Estimated by a model fitted to DFT

| compound | functional | ideal work of separation [J/m2] |
|---|---|---|
| Fm-3m CoSi2(111) on Fm-3m Pt(111) | ML-estimated r²SCAN+rVV10 | 4.3 |